Estimates for ideal, clean interfaces

We ran surrogate r2SCAN+rVV10 on P-62m Pd2Ge(10-10) on C2/m Ta2Te3(20-1) and found that its ideal work of separation (W_sep) is 1.1 J/m^2.